Calculated results with some random noise added

rhombohedral perovskite LaAlO3, Ca on La's site next to F on O's site by approximate HSE06 -> defect-pair binding energy for Ca_La(-1) + F_O(+1) → Ca_La–F_O(0) -0.17 eV
wurtzite AlN, one B atom in place of a host Al atom and a single N vacancy on neighbouring sites by approximate HSE06 (remark: B_Al–v_N(-3) can rearrange into a lower defect; B_Al–v_N can rearrange into a lower defect) -> ε(-1/-3) measured down from the conduction band edge -0.04 eV
α-Al2O3, N_O-Zn_Al pair by approximate HSE06 -> association energy for N_O(0) + Zn_Al(-1) → N_O–Zn_Al(-1) 0.38 eV
diamond-cubic Ge (Fd-3m), Al_Ge substitutional defect next to a single F interstitial by approximate HSE06 -> binding energy (positive if they attract) (Al_Ge(-1) + F_i(+1) → Al_Ge–F_i(0)) 1.18 eV
HfO2 (Pca21), vanadium migration by the interstitial mechanism, polar orthorhombic, charge +5 by approximate hybrid DFT (HSE06) -> migration energy (Em) parallel to [0 0 1] 2.73 eV
rock-salt MgO, F occupying one O site next to the Al-on-Mg substitution by approximate HSE06 -> binding energy for all-neutral constituents 0.71 eV
anatase TiO2, F on O's site next to a vacancy of Ti by approximate HSE06 -> binding energy (positive if they attract) (F_O(+1) + v_Ti(-4) → F_O–v_Ti(-3)) 0.44 eV
β-Si3N4 (P63/m), substitutional Ge on the Si site and O substituting for N side by side by approximate HSE06 -> energy gain upon Ge_Si(0) + O_N(+1) → Ge_Si–O_N(+1) 0.34 eV
4H-SiC, O_C-V_C pair by approximate HSE06 -> +2/+1 level, VBM-referenced 1.44 eV
MoS2, diffusing Ga interstitials [+1], bulk 2H by approximate r2SCAN (remark: r2SCAN's barrier changed by -0.12 eV from the smaller supercell to the larger, so it may not be converged in the cell's size) -> long-range migration barrier (within the (0 0 1) plane) 1.16 eV
litharge-type SnO, Y_Sn-V_O complex by approximate HSE06 (remark: Y_Sn–v_O(+3) has rearranged away from the named sites) -> Fermi-level-dependent binding energy at the valence band's top -0.43 eV
quartz-type GeO2, vacancy of O next to interstitial H by approximate HSE06 (remark: v_O–H_i(+3) may not be converged) -> location of ε(+3/+1) above the valence band edge 2.31 eV
orthorhombic Si2N2O, vacancy of O next to a vacancy of O by approximate HSE06 -> binding energy with pair and constituents neutral 0.56 eV
cubic Sc2O3, Mg_Sc-Si_Sc complex by approximate HSE06 -> thermodynamic 0/-2 level above the valence band 5.12 eV
SiGe, ordered as zinc blende (the real alloy is random), C substituting for Si immediately neighbouring P occupying one Ge site by approximate HSE06 (remark: C_Si–P_Ge(0) can rearrange into a lower defect; C_Si(0) can rearrange into a lower defect) -> binding energy of the complex formed via C_Si(0) + P_Ge(+1) + e⁻ → C_Si–P_Ge(0) -0.02 eV
monoclinic ZrO2, substitutional Ge on the Zr sublattice next to a Si atom occupying a Zr site by approximate HSE06 -> location of ε(+1/0) above the valence band edge 0.42 eV
wurtzite GaN (P63mc), carbon replacing a nitrogen atom by approximate HSE06 -> 0/-1 charge-state transition energy above the VBM 0.92 eV
diamond cubic Si (Fd-3m), one Pt atom in place of a host Si atom immediately neighbouring one Se atom in place of a host Si atom by approximate HSE06 -> energy gain upon Pt_Si(0) + Se_Si(+2) → Pt_Si–Se_Si(+2) 1.57 eV
zinc-blende GaAs, nearest-neighbour pair of an empty Ga lattice site and Te substituting for As by approximate HSE06 (remark: v_Ga can rearrange into a lower defect) -> neutral binding energy 2.13 eV
alpha-quartz SiO2, nearest-neighbor pair of Zr on the Si site and a C atom occupying an O site by approximate HSE06 -> fixed-charge binding energy (q = 0) -0.66 eV
β-Ga2O3, Be at a Ga site next to a Be atom occupying a Ga site by approximate HSE06 (remark: the host may rearrange around Be_Ga–Be_Ga(+2)) -> binding energy (positive if they attract) (Be_Ga(+1) + Be_Ga(+1) → Be_Ga–Be_Ga(+2)) 0.54 eV
zinc-blende CdTe, P_Te-V_Cd pair by approximate HSE06 (remark: the host may rearrange around P_Te–v_Cd(-1); P_Te–v_Cd can rearrange into a lower defect) -> -1/-2 ionization level above the VBM 1.29 eV
tetragonal SrTiO3 (I4/mcm), Mg_Ti substitutional defect as a nearest neighbour of one Nb atom in place of a host Ti atom by approximate HSE06 (remark: sensitive to the host's soft mode; the perfect host can distort, which the reference lacks; the host may rearrange around Mg_Ti(0)) -> neutral-state association energy 2.13 eV
hafnon, HfSiO4, Al_Si-Y_Hf complex by approximate HSE06 -> binding energy for Al_Si(-1) + Y_Hf(-1) → Al_Si–Y_Hf(-2) -0.25 eV